# Properties predicted by machine learning

ML-r²SCAN + SOC run on La3RbCCl6 (C2/m, no. 12) finished: conduction spin splitting coefficient α = 0.0000 eV Å